Machine-learning estimates, not calculations

* YOF [R-3m], interstitial Be diffusion, rhombohedral, charge +2: ML-HSE06 hopping barrier for long-range diffusion 0.88 eV